Machine-learning estimates, not calculations

ML-HSE06 run on HfZrO4 [Pc], P replacing a Zr atom next to Zn at a Zr site, an ordered alloy finished: binding energy (positive if they attract) (between neutral defects) = 4.41 eV
estimated HSE06 run on zircon, ZrSiO4, first-neighbour pair formed by C substituting for O and Mg on the Si sublattice finished: reaction energy gain for C_O(+6) + Mg_Si(-1) → C_O–Mg_Si(+5) = 4.67 eV
ML-predicted HSE06 run on hexagonal La2O3 [P-3m1], single C atom replacing O directly beside one Ta atom in place of a host La atom finished: binding energy with pair and constituents neutral = 4.09 eV
ML-estimated HSE06 run on silicon, Sb_Si-Cr_i complex finished: binding energy evaluated at the conduction band's bottom = 0.08 eV
ML-predicted HSE06 run on alpha-Al2O3 [R-3c], La_Al-Cu_i complex finished: binding energy for La_Al(0) + Cu_i(-1) → La_Al–Cu_i(-1) = 0.76 eV
surrogate HSE06 run on rutile GeO2, nearest-neighbour pair of the Na_i defect and substitutional Ga on the Ge site finished: binding energy (positive if they attract) (between neutral defects) = 4.04 eV
ML-HSE06 run on beta-Ga2O3 [C2/m], complex of molybdenum on the gallium site and substitutional nitrogen on the oxygen sublattice finished: energy lowering upon pairing, Mo_Ga(0) + N_O(-1) → Mo_Ga–N_O(-1) = 0.08 eV
ML-estimated HSE06 run on hafnium oxide [No. 29], defect pair of an oxygen self-interstitial and interstitial vanadium finished: binding energy (positive if they attract) (O_i(-2) + vanadium_i(+3) → O_i–vanadium_i(+1)) = 1.75 eV
ML-predicted HSE06 run on monoclinic ZrO2 [P21/c], Mg on Zr's site next to Nb on Zr's site finished: pair binding energy at total charge -1 = 0.55 eV
ML-predicted HSE06 run on zinc-blende SiGe [F-43m], La on Si's site next to a vacancy of Ge, an ordered alloy finished: binding energy (positive if they attract) (La_Si(-1) + v_Ge(0) → La_Si–v_Ge(-1)) = 2.68 eV
surrogate HSE06 run on hafnon (HfSiO4), Mo_Hf-Hf_i complex finished: binding energy of the pair in charge state +4 = 1 eV
ML-estimated HSE06 run on tetragonal SrTiO3, As_O-In_Sr complex finished: binding energy, neutral complex from neutral partners = 1.95 eV